Compound, Symmetry, Case, Functional, Remark, Result
ordered AuCd0.5Zn0.5, "P4/mmm, No. 123", -, ML-DFT (r2SCAN), -, E_f -0.21 eV per atom
CoScZrO5, "P21/c, No. 14", -, ML-hybrid DFT (HSE06), -, ε∞ 4.76
molybdenum (110) coating on vanadium monoboride (111), -, -, ML-r2SCAN+rVV10, this method failed a lab check, ideal work of separation (W_sep) 5.39 J m⁻²
Cr4Fe5Co7, Immm, -, ML-DFT (r2SCAN), -, unscreened plasma frequency 3.09 eV
Al0.25Ga0.75As/In0.25Al0.75As on AlP(001), -, -, ML-HSE06 with spin–orbit coupling, this method failed a lab check, CBO (In0.25Al0.75As relative to Al0.25Ga0.75As) -0.43 eV
ordered Zr2Se2.5S0.5, "C2/m, No. 12", "neutral S vacancy defect (v(S)), at the S-rich extreme", ML-DFT (r2SCAN), -, defect formation energy 4.22 eV
Co3GaO6, "R3, No. 146", -, ML-DFT (r2SCAN), -, G-modulus 135 GPa
In2O2(CN2), "Immm, No. 71", (011) facet, ML-DFT (r2SCAN), -, ionisation energy 6.04 eV